Surrogate-model predictions

wurtzite ZnO, Cu occupying one Zn site adjacent to substitutional Cu on the Zn site | ML-estimated HSE06 (remark: shallow levels aren't counted) | 0/-1 thermodynamic level below the CBM 0.03 eV
ZnSe, Ti on interstitial sites [+4], zinc-blende | ML-estimated r2SCAN | hopping barrier for long-range diffusion 1.72 eV
HfZrO4 (Pc), Ga on the Zr site paired with substitutional Ge on the Hf sublattice, an ordered alloy | surrogate HSE06 (remark: shallow levels aren't counted) | -1/-3 level, VBM-referenced 4.35 eV
α-quartz silicon(IV) oxide (P3221), defect pair of an interstitial vanadium atom and an interstitial vanadium atom | estimated DFT-HSE06 | binding energy of the complex (positive means attraction) for vanadium_i[+] + vanadium_i[+] -> (vanadium_i-vanadium_i)[2+] -0.25 eV
rutile SnO2 (P42/mnm), As_Sn substitutional defect as a nearest neighbour of an empty O lattice site | ML-predicted HSE06 (remark: shallow levels aren't counted) | energy of the +3/+1 transition above the valence band top 1.63 eV
zircon, ZrSiO4, B_Si-Li_Si complex | ML-predicted HSE06 | binding energy (positive if they attract) (Fermi level at mid-gap) -0.79 eV
TiO2 (P42/mnm), Co_int carrying total charge +1, rutile | ML-estimated HSE06 | activation energy for migration 0.88 eV
beta-Ga2O3 (C2/m), B on Ga's site next to interstitial Cr | ML-predicted HSE06 | binding energy (positive if they attract) (between neutral defects) 0.77 eV